# ML estimates for known or invented materials

Task: estimate the ML-r2SCAN+rVV10 result for Ca5TeS4 (C2/m).
Answer: shear modulus 39.5 GPa

Task: estimate the ML-r2SCAN+rVV10 result for LiRuRhMg (Pmm2).
Answer: shear modulus 59 GPa

Q: What does ML-DFT-r2SCAN give for tetragonal Ba5Sr5Bi4Sb4Te2 (I4mm, tetragonal)?
A: The shear modulus is 18.4 GPa.

Task: estimate the ML-DFT-r2SCAN result for tetragonal MgZrV3Ga3Rh8 (P4/mmm, tetragonal).
Answer: shear modulus 80 GPa

Q: What does ML-r2SCAN+rVV10 give for orthorhombic zinc nickel mercury fluoride Zn4NiHg3F16 (Fmm2, orthorhombic)?
A: The shear modulus is 26.1 GPa.

Task: estimate the ML-r2SCAN+rVV10 result for tetragonal gallium cobalt antimonide Ga5Co2Sb (I4/mcm, tetragonal).
Answer: shear modulus 41.4 GPa

Task: estimate the ML-DFT-r2SCAN result for rhombohedral Sr2GaNi3PIr3 (R-3m, rhombohedral).
Answer: shear modulus 51 GPa

Q: What does ML-DFT-r2SCAN give for Ta2W2O11 (Pnma)?
A: The shear modulus is 40.0 GPa.

Q: What does ML-DFT-r2SCAN give for cubic ZrCoTi4 intermetallic (F-43m, cubic)?
A: The shear modulus is 31.8 GPa.

Task: estimate the ML-DFT-r2SCAN result for Ta2NiH3 (Pna21).
Answer: shear modulus 84 GPa

Task: estimate the ML-DFT-r2SCAN result for hexagonal Cu3Cd2Zn intermetallic (P63/mmc, hexagonal).
Answer: shear modulus 45.1 GPa

Q: What does ML-DFT-r2SCAN give for orthorhombic NbRhPtCu intermetallic (Pmma, orthorhombic)?
A: The shear modulus is 90 GPa.